Sr2FeAl2Si3O13H (space group P21/m) | ML-r2SCAN+U | predicted band gap volume deformation potential -0.43 eV
(1 0 0) ZnCu2SiTe2S2 surface (space group C2) | ML-DFT (r2SCAN) | predicted electronic band gap of the surface 1.04 eV
SrAc2Si2O8 (space group R-3m) | ML-r2SCAN+rVV10 | predicted V(∂Eg^dir/∂V) -5.57 eV
(1 1 0) Pd2Mo surface (space group Immm) | ML-DFT (r2SCAN) | isotropic surface stress f (tensile positive) 2.75 N/m